Surrogate-model predictions

compound  theory  remark  result
Fm-3m Fe3Si(110)/Pnnm InS(010) interface  estimated r2SCAN+rVV10  this method failed a lab check: work of separation  work per unit area to separate the interface into two free surfaces 2.4 J/m2
Pm-3m ErMg(110) on Cmmm Ta5B6(010)  estimated r2SCAN+rVV10  -  work per unit area to separate the interface into two free surfaces 3.7 J/m2
Cu(111)/Y-terminated aluminium diboride-structured YB2(0001) interface  estimated r2SCAN+rVV10  this method has passed no lab check, and failed one on pairs that react  reversible work per unit area to separate the interface into two free surfaces 3 J/m2
Pnma SrIn2O4(001)/Fm-3m CaO(100) interface  estimated r2SCAN+rVV10  -  work per unit area to separate the interface into two free surfaces 1.3 J/m2
Pm-3m Pd3Sn(111) on R-3m RbSmSe2(10-14)  estimated r2SCAN+rVV10  this method failed a lab check: work of separation  work per unit area to separate the interface into two free surfaces 0.9 J/m2
I4_1/amd Sn(100)/R-3m SrNiF6(10-10) interface  estimated r2SCAN+rVV10  this method failed a lab check: work of separation  work per unit area to separate the interface into two free surfaces 1.6 J/m2
Fm-3m Al(100)/Ibam Ba2ZnSb2(010) interface  estimated r2SCAN+rVV10  this method failed a lab check: work of separation  work per unit area to separate the interface into two free surfaces 0.7 J/m2
Ag(001)/Ti-terminated 211 MAX-structured Ti2AlC(0001) interface  estimated r2SCAN+rVV10  this method has passed no lab check, and failed one on pairs that react  reversible work per unit area to separate the interface into two free surfaces 3.4 J/m2
Im-3m W(100)/P6_3/m PrBr3(11-20) interface  estimated r2SCAN+rVV10  this method failed a lab check: work of separation  work per unit area to separate the interface into two free surfaces 0.8 J/m2
Fm-3m PtIn2(110)/Fm-3m Al(110) interface  estimated r2SCAN+rVV10  -  work per unit area to separate the interface into two free surfaces 1.8 J/m2
P63/mmc Lu(10-10) on I-42m Cu2HgGeS4(001)  estimated r2SCAN+rVV10  this method failed a lab check: work of separation  work per unit area to separate the interface into two free surfaces 3.6 J/m2
R3m NiS(02-21) on Pnma Sn2S3(001)  estimated r2SCAN+rVV10  this method failed a lab check: work of separation  work per unit area to separate the interface into two free surfaces 0.5 J/m2